Machine-learning estimates, not calculations

compound & functional & remark & work of separation [J/m²] \\
\hline
P63/mmc Ti3SiC2(0001) on Fm-3m NdTe(100) & surrogate r²SCAN+rVV10 & - & 2.14 \\
body-centered cubic W(110)/orthorhombic KAs(001) stack & surrogate r²SCAN+rVV10 & this method failed a lab check: work of separation & 0.66 \\
hexagonal NiSb(0001)/orthorhombic YCrO$_{3}$(110) stack & surrogate r²SCAN+rVV10 & this method failed a lab check: work of separation & 1.87 \\
cubic Pd$_{3}$Sn(111)/cubic MgAl$_{2}$O$_{4}$(111) stack & surrogate r²SCAN+rVV10 & this method failed a lab check: work of separation & 2.26 \\
orthorhombic Pd$_{2}$B(110)/cubic Ir(111) stack & surrogate r²SCAN+rVV10 & - & 3.45 \\
interface between K(110) and Ti-terminated 211 MAX-type Ti$_{2}$SC(0001) & surrogate r²SCAN+rVV10 & this method has passed no lab check, and failed one on pairs that react & 0.84 \\
orthorhombic Sn$_{2}$S$_{3}$(001)/B1 MgO(100) stack & surrogate r²SCAN+rVV10 & - & 0.36 \\
interface between CuPd(110) and TiO$_{2}$(101) (rutile type) & surrogate r²SCAN+rVV10 & this method failed a lab check: a work of adhesion's change between two substrates & 1.13 \\
interface between Sc(0001) and Fe2P-type Pd$_{2}$Si(0001) & surrogate r²SCAN+rVV10 & this method has passed no lab check, and failed one on pairs that react & 3.75 \\
cubic ScPd$_{3}$(111)/orthorhombic Cu$_{3}$Sn(100) stack & surrogate r²SCAN+rVV10 & - & 3.23 \\
Fm-3m Ca(111) on P-3m1 SrZn2P2(0001) & surrogate r²SCAN+rVV10 & this method failed a lab check: work of separation & 1.69 \\
interface between Mo(110) and FeB-type TiSi(001) & surrogate r²SCAN+rVV10 & this method has passed no lab check, and failed one on pairs that react & 3.87 \\